Learned estimates of DFT results for possibly hypothetical materials (not calculations).

We ran ML-DFT-r2SCAN on a neutral W vacancy in FeIn2W3 (space group Cm) (W-rich) and found that its formation energy is 1.2 eV.
When the CrCo$_{2}$Ga–SiGe(110) interface is calculated with ML-r²SCAN with HSE06 band edges (remark: this method failed a lab check), the electron barrier is 0.6 eV.
When the (11$\bar{1}$) surface plane of Ca$_{2}$La$_{2}$O$_{5}$ (space group C2/c, monoclinic) is calculated with ML-DFT-r2SCAN, the ionization energy is 4.4 eV.
We ran ML-r²SCAN with HSE06 band edges on Al on Zn's site in MgZn7Se8 (space group F-43m) (remark: further charges may be stable) and found that its transition level above valence band (+1/0) is 2.5 eV.
We ran ML-DFT-r2SCAN on Zr$_{2}$Hf$_{2}$BaLi$_{6}$N$_{8}$ (space group R$\bar{3}$m, rhombohedral) and found that its predicted band gap is 1.3 eV.
When amorphous W59Ni41 is calculated with ML-DFT-r2SCAN (remark: a learned potential made the glass; the modulus is about 15% above a fully relaxed glass's), the Young's modulus is 199 GPa.
We ran ML-DFT-r2SCAN on glassy Fe$_{70}$Zr$_{5}$B$_{17}$P$_{8}$ (at.%) (remark: a learned potential made the glass) and found that its formation energy is -0.1 eV/atom.
We ran ML-DFT-HSE06 on InZnNS (space group P3m1, trigonal) and found that its formation energy is -0.4 eV per atom.
We ran ML-DFT-r2SCAN on PdSn on Ge(111) and found that its interface energy is 0.6 J/m².
We ran ML-DFT-r2SCAN on Y$_{7}$CsS$_{8}$ (space group P$\bar{3}$m1, trigonal) and found that its predicted band gap is 0.0 eV.
When the point defect V$_{S}$ in HfCuRbSeS$_{2}$ (space group Cmcm, orthorhombic) (growth conditions giving the lowest defect formation energy) is calculated with ML-r²SCAN+rVV10 with HSE06 band edges (remark: further charges may be stable), the formation energy with Fermi level in mid gap is 1.9 eV.
We ran ML-r²SCAN+rVV10 with HSE06 band edges on indium monoselenide monolayer in contact with palladium(111) (remark: this method failed a lab check) and found that its electron barrier is 0.7 eV.
When paired Ga-on-Mo and Mo-on-Ga antisites in Ga$_{3}$Fe$_{4}$Mo (space group P4/mmm, tetragonal) (charge: 0) is calculated with ML-DFT-r2SCAN, the energy to exchange two nearby atoms is 0.5 eV.
When Si0.15625Ge0.84375/Si0.625Ge0.25Sn0.125 on GaAs(110) is calculated with ML-HSE06+SOC (remark: this method failed a lab check), the hole barrier from the first layer into the second is 0.2 eV.
When Pm-3m Ti3AlN(100) on Fm-3m NaBr(100) is calculated with ML-r²SCAN+rVV10 with HSE06 band edges (remark: this method failed a lab check), the electron barrier is 0.8 eV.
We ran ML-DFT-r2SCAN on ScFrCs$_{2}$F$_{6}$ (space group Fm$\bar{3}$m, cubic) and found that its hole mass is 9 m_e.
We ran ML-DFT-r2SCAN on ordered Cs$_{2}$Zr$_{0.5}$Ti$_{0.5}$ZnO$_{4}$ (space group P2$_{1}$, monoclinic) and found that its electronic permittivity by r2SCAN is 3.3.
When the β-Al$_{1.25}$Ga$_{0.75}$O$_{3}$/β-In$_{0.5}$Ga$_{1.5}$O$_{3}$ heterojunction grown on β-LuGaO$_{3}$(010) is calculated with an ML model of a dielectric-dependent hybrid+SOC (remark: this method failed a lab check), the electron barrier from the first layer into the second is -1.8 eV.
We ran ML-DFT-r2SCAN on SrHf7N10 (space group Pc) and found that its hole mass is 1.7 m_e.
We ran ML-r²SCAN+rVV10 with HSE06 band edges on Fm-3m PbF2(110) on F-43m ScNiBi(110) and found that its valence offset (film less substrate) is -4.1 eV.
We ran ML-DFT-r2SCAN on the (001) surface plane of AgTa$_{4}$ (space group C2/m, monoclinic) and found that its work function is 4.0 eV.
When the (110) surface plane of NbTaFeO$_{6}$ (space group Cc, monoclinic) is calculated with ML-DFT-r2SCAN, the surface energy is 1.0 J/m².
We ran ML-r²SCAN0 on Hg$_{2}$AgF$_{5}$ (space group P$\bar{1}$, triclinic) (remark: without LO-TO splitting) and found that its highest zone-center phonon is 447 cm⁻¹.
When Al$_{4}$SiS$_{8}$ (space group F$\bar{4}$3m, cubic) is calculated with ML-DFT-r2SCAN, the predicted band gap is 1.0 eV.